ZnDyAsO (P4/nmm, no. 129) was studied in ML-r2SCAN, where its high-frequency relative permittivity equals 8.9. Within ML-r2SCAN, GaInSrO4 (I4mm, no. 107) (at T = 300 K) is found to have a phonon thermal conductivity of the isotopically pure crystal of 4.1 W/m-K.